Output of a DFT surrogate

ML-r2SCAN+rVV10 gives a film of MoSe2(0001) (P6_3/mmc) on Sb2Te3(0001) (R-3m) (remark: this method failed a lab check) a separation work of 0.29 J/m².

ML-r2SCAN+rVV10 gives a film of Zr(0001) (P6_3/mmc) on Nb2B3(111) (Cmcm), lattice match 2 (remark: this method failed a lab check) a separation work of 4.36 J/m².

ML-r2SCAN+rVV10 predicts that Pnma Ni3B(001) on P42/nmc HfO2(101) (remark: this method failed a lab check) has a separation work of 1.75 J/m².

ML-r2SCAN+rVV10 predicts that a film of BaAg2(011) (Imma) on Sr3P4(010) (Fdd2) (remark: this method failed a lab check) has a separation work of 0.83 J/m².